Machine-learning estimates.

| compound | theory | minimum atom–atom distance between film and substrate [Å] |
|---|---|---|
| orthorhombic yttrium orthoferrite (100) with an orthorhombic yttrium orthoaluminate (100) overlayer | ML-r²SCAN+rVV10 | 1.94 |
| cubic magnesium germanide (111) with a bcc lithium(110) overlayer | ML-r²SCAN+rVV10 | 2.69 |
| perovskite calcium stannate (010) with a cubic iron(110) overlayer | ML-r²SCAN+rVV10 | 1.93 |
| zinc-blende zinc telluride (100) with an orthorhombic cesium lead bromide (010) overlayer, coincidence cell 2 | ML-r²SCAN+rVV10 | 2.52 |
| cubic SiC2N4(111) with a β-PbF2(110) overlayer | ML-r²SCAN+rVV10 | 1.68 |
| cubic sodium chloride (100) with a bcc sodium(110) overlayer | ML-r²SCAN+rVV10 | 2.96 |
| Fm-3m Rh(110) on Fm-3m Li3Sb(110) | ML-r²SCAN+rVV10 | 2.50 |
| Fm-3m Mg2Sn(111) on P63/mmc YCuO2(11-20), fit 2 | ML-r²SCAN+rVV10 | 1.96 |
| trigonal CaZn2As2(10-11) with an ilmenite-type calcium stannate (0001) overlayer | ML-r²SCAN+rVV10 | 2.11 |
| tetragonal copper indium sulfide (110) with a hexagonal ruthenium(0001) overlayer | ML-r²SCAN+rVV10 | 2.32 |
| P42/mnm IrO2(100) on Cmce Ga(100) | ML-r²SCAN+rVV10 | 1.90 |
| I-42d CuBS2(101) on F-43m ZnS(110) | ML-r²SCAN+rVV10 | 2.19 |
| cubic aluminum arsenide (110) with an orthorhombic Cu3Sn(021) overlayer | ML-r²SCAN+rVV10 | 2.39 |
| hexagonal silicon nitride (10-10) with a monoclinic tantalum diarsenide (100) overlayer | ML-r²SCAN+rVV10 | 1.98 |
| Ruddlesden-Popper Ca3Ti2O7(100) with a hexagonal boron nitride (0001) overlayer | ML-r²SCAN+rVV10 | 2.79 |
| tetragonal manganese aluminum (001) with a cubic iridium(111) overlayer | ML-r²SCAN+rVV10 | 2.53 |